Machine-learning estimates, not calculations

{"compound": "4H-SiC", "system": "Bi on C's site next to interstitial N", "method": "ML-HSE06", "equilibrium binding energy at the conduction band's bottom [eV]": -0.02}
{"compound": "monoclinic HfO2", "system": "vacant hafnium site beside barium in place of one hafnium atom", "method": "estimated HSE06", "energy gain upon Ba_Hf(-2) + v_Hf(-4) → Ba_Hf–v_Hf(-6) [eV]": -0.52}